Estimates for ideal, clean interfaces

Compound & Method & W_sep [J/m²] \\
\hline
orthorhombic PtSi (100)/hexagonal Co (10-11) & ML-predicted r²SCAN+rVV10 & 3.7 \\